Machine-learning estimates, not calculations

ML-predicted r2SCAN+rVV10 run on cubic ThTe(110)/cubic TiRu(100) stack finished: ideal work of separation (W_sep) = 3.5 J/m2
ML-predicted r2SCAN+rVV10 run on hexagonal InGaO3(10-10)/hexagonal CdS(10-10) stack finished: ideal work of separation (W_sep) = 0.7 J/m2
ML-predicted r2SCAN+rVV10 run on SiC(100) [F-43m]/tetragonal CdZnTe2(001) [zincblende (100)] stack finished: ideal work of separation (W_sep) = 2 J/m2
ML-predicted r2SCAN+rVV10 run on orthorhombic RuSb2(110)/cubic K3AuO(110) stack finished: ideal work of separation (W_sep) = 0.8 J/m2
ML-predicted r2SCAN+rVV10 run on orthorhombic BaPd(010)/rhombohedral Th3N4(0001) stack (remark: this method failed a lab check: work of separation) finished: ideal work of separation (W_sep) = 0.7 J/m2
ML-predicted r2SCAN+rVV10 run on Fm-3m YSe(100) on P4/nmm LaOF(101) (remark: this method failed a lab check: work of separation) finished: ideal work of separation (W_sep) = 0.9 J/m2
ML-predicted r2SCAN+rVV10 run on cubic NbN(100)/tetragonal PdHg(111) stack finished: ideal work of separation (W_sep) = 1.8 J/m2
ML-predicted r2SCAN+rVV10 run on tetragonal TiAl(101)/cubic AlAs(100) stack (remark: this method failed a lab check: work of separation) finished: ideal work of separation (W_sep) = 2.2 J/m2
ML-predicted r2SCAN+rVV10 run on cubic Mo3Si(100)/cubic YAg(110) stack finished: ideal work of separation (W_sep) = 3 J/m2
ML-predicted r2SCAN+rVV10 run on orthorhombic Co2Si(100)/orthorhombic Ca2Ge(100) stack (remark: this method failed a lab check: work of separation) finished: ideal work of separation (W_sep) = 2.2 J/m2
ML-predicted r2SCAN+rVV10 run on P63/mmc NiAs(10-10) on Pm-3m PrMg(100) finished: ideal work of separation (W_sep) = 2.9 J/m2
ML-predicted r2SCAN+rVV10 run on P4/mmm FePt(101) on Pm-3n Mo3Si(111) finished: ideal work of separation (W_sep) = 3.9 J/m2
ML-predicted r2SCAN+rVV10 run on W(100) [Im-3m]/tetragonal IrO2(100) stack finished: ideal work of separation (W_sep) = 5.4 J/m2
ML-predicted r2SCAN+rVV10 run on hexagonal Cd(0001)/cubic Nb(110) stack finished: ideal work of separation (W_sep) = 2.5 J/m2
ML-predicted r2SCAN+rVV10 run on Cu(111) on Li2O(111) (antifluorite structure) (remark: this method failed a lab check: a work of adhesion's change between two substrates) finished: separation work = 0.6 J/m2
ML-predicted r2SCAN+rVV10 run on orthorhombic Bi2Al4O9(100)/cubic ZnGa2O4(110) stack finished: ideal work of separation (W_sep) = 1.2 J/m2